Estimates for ideal, clean interfaces

| formula | theory | remark | result |
|---|---|---|---|
| Cmcm V2B3(010) on P6_3/mmc Os(10-11) | ML-r²SCAN+rVV10 | - | work per unit area to separate the interface into two free surfaces 5.8 J/m² |
| Pnnm CrB4(101) on R-3m NaErS2(10-14) | ML-r²SCAN+rVV10 | this method failed a lab check: work of separation | work per unit area to separate the interface into two free surfaces 1.11 J/m² |
| Pm-3m MgPd(100) on I4/mmm Y2BiO2(001) | ML-r²SCAN+rVV10 | - | work per unit area to separate the interface into two free surfaces 2.86 J/m² |
| C2/c Ta2O5(100) on P4_2/mnm TiO2(110) | ML-r²SCAN+rVV10 | - | work per unit area to separate the interface into two free surfaces 1.02 J/m² |
| Pm-3m TmIn3(111) on P6_3/mmc Ru2B3(10-10) | ML-r²SCAN+rVV10 | - | work per unit area to separate the interface into two free surfaces 2.87 J/m² |
| P2_1/m ZrSe3(001) on F-43m AlSb(110) | ML-r²SCAN+rVV10 | - | work per unit area to separate the interface into two free surfaces 0.26 J/m² |
| Fd-3m TiW(100) [bcc (100)] on P4/mmm FePd(001) | ML-r²SCAN+rVV10 | - | work per unit area to separate the interface into two free surfaces 5.57 J/m² |
| P6_3/mmc Zr2InN(0001) on I-42d CuAlTe2(103) | ML-r²SCAN+rVV10 | this method failed a lab check: work of separation | work per unit area to separate the interface into two free surfaces 2.37 J/m² |
| P2_13 RuSi(100) on F-43m YPtSb(100) | ML-r²SCAN+rVV10 | - | work per unit area to separate the interface into two free surfaces 2.74 J/m² |
| P2_13 CoSi(110) on Fddd InOF(101) | ML-r²SCAN+rVV10 | this method failed a lab check: work of separation | work per unit area to separate the interface into two free surfaces 1.53 J/m² |
| I4_1/amd GdVO4(100) on Fm-3m SnF3(111) | ML-r²SCAN+rVV10 | - | work per unit area to separate the interface into two free surfaces 0.5 J/m² |
| P6/mmm TiB2(10-12) on Pm-3m YAg(110) | ML-r²SCAN+rVV10 | - | work per unit area to separate the interface into two free surfaces 3.26 J/m² |
| Pm-3m AuZn(110) on Cmcm ScSi(001) | ML-r²SCAN+rVV10 | - | work per unit area to separate the interface into two free surfaces 2.42 J/m² |
| R-3m Ca2PI(10-14) on P42/mnm MgF2(100) | ML-r²SCAN+rVV10 | - | work per unit area to separate the interface into two free surfaces 0.45 J/m² |
| P-3m1 BaMg2As2(0001) on P42/mnm TiO2(100) | ML-r²SCAN+rVV10 | - | work per unit area to separate the interface into two free surfaces 0.73 J/m² |
| Fm-3m Co2MnSi(110) on Fm-3m Ac(100) | ML-r²SCAN+rVV10 | - | work per unit area to separate the interface into two free surfaces 2.57 J/m² |
| Pnma Ca2Ge(100) on Pnma BaCl2(100) | ML-r²SCAN+rVV10 | - | work per unit area to separate the interface into two free surfaces 0.62 J/m² |
| P4/mmm Ca3BN3(110) on Fm-3m Mg2Sn(111) | ML-r²SCAN+rVV10 | - | work per unit area to separate the interface into two free surfaces 1.41 J/m² |
| Fddd TiGe2(010) on Pnnm OsP2(010) | ML-r²SCAN+rVV10 | this method failed a lab check: work of separation | work per unit area to separate the interface into two free surfaces 2.43 J/m² |
| Im-3m Nb(110) on Fm-3m TaN(100) | ML-r²SCAN+rVV10 | - | work per unit area to separate the interface into two free surfaces 3.28 J/m² |
| P4/nmm LaSF(001) on Fm-3m NaI(100) | ML-r²SCAN+rVV10 | - | work per unit area to separate the interface into two free surfaces 0.22 J/m² |
| Pnma PtSi(101) on Pm-3m LiTl(100) | ML-r²SCAN+rVV10 | - | work per unit area to separate the interface into two free surfaces 2.26 J/m² |
| P4/mmm MnIr(101) on Fm-3m ScAs(100) | ML-r²SCAN+rVV10 | - | work per unit area to separate the interface into two free surfaces 2.54 J/m² |
| Pm-3m TmMg(100) on Pm-3m RuAl(110) | ML-r²SCAN+rVV10 | - | work per unit area to separate the interface into two free surfaces 3.44 J/m² |
| La(111)–Ta2C(01−11) (anti-CdI2 structure) interface | ML-r²SCAN+rVV10 | this method has passed no lab check, and failed one on pairs that react | reversible work per unit area to separate the interface into two free surfaces 2.64 J/m² |
| F-43m GaN(110) on R-3c Ga2O3(0001) | ML-r²SCAN+rVV10 | - | work per unit area to separate the interface into two free surfaces 1.83 J/m² |
| Pnma ThS2(001) on Fm-3m PbS(100) | ML-r²SCAN+rVV10 | - | work per unit area to separate the interface into two free surfaces 0.71 J/m² |
| Fd-3m LuIr2(111) on R-3c NdAlO3(0001) | ML-r²SCAN+rVV10 | this method failed a lab check: work of separation | work per unit area to separate the interface into two free surfaces 2.04 J/m² |
| Ccce AuSn4(001) on Cmcm ZrTe5(010) | ML-r²SCAN+rVV10 | - | work per unit area to separate the interface into two free surfaces 0.34 J/m² |
| Pm-3m SrHg(110) on Pnma SrHfO3(010) | ML-r²SCAN+rVV10 | this method failed a lab check: work of separation | work per unit area to separate the interface into two free surfaces 1.15 J/m² |
| P6_3/mmc Ru(10-10) on Im-3m K(100) | ML-r²SCAN+rVV10 | - | work per unit area to separate the interface into two free surfaces 1.42 J/m² |
| Cmcm Hf3AlN(001) on P4/mmm TiAl(110) | ML-r²SCAN+rVV10 | - | work per unit area to separate the interface into two free surfaces 3.25 J/m² |